amorphous Al₀.₅₁La₀.₂₃Si₀.₂Y₀.₀₆O₁.₆ by an ML model of a learned potential -> ρ 3.87 g/cm³
amorphous Si14Ga6As80 by an ML model of a learned potential -> ρ 4.29 g/cm³
amorphous Sr56Ti26Si18 oxide by an ML model of a learned potential -> ρ 4.06 g/cm³
amorphous silicon lanthanum scandium oxynitride (La/(Si+La+Sc) = 0.24, Sc/(Si+La+Sc) = 0.11, N/(N+O) = 0.25) by an ML model of a learned potential -> ρ 3.78 g/cm³
amorphous silicon aluminum lanthanum oxynitride (Al/(Si+Al+La) = 0.18, La/(Si+Al+La) = 0.13, N/(N+O) = 0.27) by an ML model of a learned potential -> ρ 3.23 g/cm³
amorphous silicon aluminum oxynitride (Al/(Si+Al) = 0.39, N/(N+O) = 0.08) by an ML model of a learned potential -> ρ 2.49 g/cm³
amorphous Te₀.₅₁Se₀.₃₉Sb₀.₀₅Si₀.₀₅ by an ML model of a learned potential -> ρ 5.06 g/cm³
amorphous As18Ge6Se49Te27 by an ML model of a learned potential -> ρ 4.65 g/cm³
amorphous Al61Si31Ti8 oxide by an ML model of a learned potential -> ρ 2.69 g/cm³
amorphous S₀.₈₁Si₀.₁₉ by an ML model of a learned potential -> ρ 1.80 g/cm³
amorphous Sc39Y32Si15Al14 oxide by an ML model of a learned potential -> ρ 4.02 g/cm³
amorphous As31Ga18S51 by an ML model of a learned potential -> ρ 3.42 g/cm³
amorphous gallium yttrium oxynitride (Y/(Ga+Y) = 0.22, N/(N+O) = 0.09) by an ML model of a learned potential -> ρ 4.52 g/cm³
amorphous As66Y34 oxide by an ML model of a learned potential -> ρ 4.20 g/cm³
amorphous Si93Ti7 oxynitride with 7% N by an ML model of a learned potential -> ρ 2.28 g/cm³
amorphous Se₀.₇₃Ga₀.₁₂Si₀.₁S₀.₀₅ by an ML model of a learned potential -> ρ 3.85 g/cm³